Properties predicted by machine learning for possibly hypothetical materials (not first-principles results).

ML-r2SCAN predicts that Nb₂Cr₂FeCo₃ (#63) has an E_f of 0.05 eV atom⁻¹.
ML-r2SCAN gives the (30-1) surface of Cu5Ga2S7 (C2) a surface energy of 0.59 J m-2.
ML-r2SCAN predicts that the Rb₂LiTaO₆(103) surface (#87) has a surface energy of 0.32 J m-2.
ML-r2SCAN+rVV10 predicts that Ba₃TiS₅(001) (I4/mcm)/PdCoO₂(0001) (R-3m), fit 2 (remark: this method failed a lab check) has a work of separation of 2.08 J m-2.
ML-r2SCAN predicts that BaSrSiO4 (P3) has a static relative permittivity of 12.7.
ML-r2SCAN predicts that AlC4 (Cm) has a shear elastic modulus of 69 GPa.
ML-r2SCAN+rVV10 with HSE06 band edges predicts that an Ag vacancy defect (Vac_Ag) in Al₃In₃Ag₂As₄S₄ (#4) (in the growth that favours it most) (remark: further charges may be stable) has a formation energy with the Fermi level at midgap of 0.41 eV.
ML-r2SCAN gives Mg₆Cu₉Si₃Ir (#115) an E_f of -0.17 eV atom⁻¹.